# Learned estimates of DFT results for real and hypothetical materials (not first-principles results)

Calculations on CsK6La2Sc5Se14 in No. 139 with ML-r²SCAN+rVV10 shifted to the HSE06 gap yield a long-wavelength index of refraction of 2.36.
With ML-r²SCAN+rVV10 shifted to the HSE06 gap, we obtain for C11H13BrO2Se in No. 9 a long-wavelength index of refraction of 1.80.
Calculations on ordered Ba2Cd4.5Hg2.5Se8 in No. 2 with ML-r²SCAN shifted to the HSE06 gap yield a long-wavelength index of refraction of 2.66.
Calculations on La2CaS4 (lanthanum calcium sulfide) in No. 122 with ML-r²SCAN shifted to the HSE06 gap yield a long-wavelength index of refraction of 2.53.
With ML-r²SCAN+rVV10 shifted to the HSE06 gap, we obtain for beta-SbBr3 a long-wavelength index of refraction of 2.19.
Calculations on FeBrCl2 in No. 74 with ML-r²SCAN+U+rVV10 shifted to the HSE06 gap yield a long-wavelength index of refraction of 2.14.
Calculations on KLaSc3AlSe8 in No. 5 with ML-r²SCAN shifted to the HSE06 gap yield a long-wavelength index of refraction of 2.48.
With ML-r²SCAN shifted to the HSE06 gap, we obtain for Zn3B3PS6 in No. 146 a long-wavelength index of refraction of 2.44.
With ML-r²SCAN shifted to the HSE06 gap, we obtain for Sr4Cu3F14 (strontium copper fluoride) in No. 189 a long-wavelength index of refraction of 1.502.
Calculations on C16H13BrIr2O2 in No. 2 with ML-r²SCAN+rVV10 shifted to the HSE06 gap yield a long-wavelength index of refraction of 1.98.
With ML-r²SCAN+rVV10 shifted to the HSE06 gap, we obtain for PH7Cl12O7 in No. 14 a long-wavelength index of refraction of 1.68.
Calculations on Na2Ni3O7 in P63/m with ML-r²SCAN+U shifted to the HSE06 gap yield a long-wavelength index of refraction of 2.38.